Machine-learning estimates, not calculations

crystal  method  remark  work of separation W_sep [J/m²]
RbAgO(110) covered by Ti(10-11)  surrogate r²SCAN+rVV10  this method failed a lab check: work of separation  2.93
Al(111) on a ReO3(110) (rhenium trioxide type) substrate  surrogate r²SCAN+rVV10  this method has passed no lab check, and failed one on pairs that react  2.06
RuSi(110) covered by Nb3Si2(110)  surrogate r²SCAN+rVV10  this method failed a lab check: work of separation  4.8
P6322 Ni3N(0001) on P42/mnm IrO2(101)  surrogate r²SCAN+rVV10  -  3.3
P4/mmm CoPt(001) on P63/mmc NiSb(10-10)  surrogate r²SCAN+rVV10  -  2.56
Ta4N5(001) covered by Pd(100)  surrogate r²SCAN+rVV10  -  3
tetragonal BaTiO3(210) covered by Bi2SiO5(100)  surrogate r²SCAN+rVV10  -  1.8
TiO(001) covered by Ag(100)  surrogate r²SCAN+rVV10  -  1.71
Li2CeP2(0001) covered by HfTe5(010)  surrogate r²SCAN+rVV10  this method failed a lab check: work of separation  0.33
I4/mcm Mo5Si3(100) on Pn-3m Ag2O(100)  surrogate r²SCAN+rVV10  this method failed a lab check: work of separation  3.98
I4/mcm Co2B(101) on Pnma Ni3B(010)  surrogate r²SCAN+rVV10  -  4.92
Pt(001) on YF3(111) (β-YF3 structure)  surrogate r²SCAN+rVV10  this method failed a lab check: a work of adhesion's change between two substrates  0.6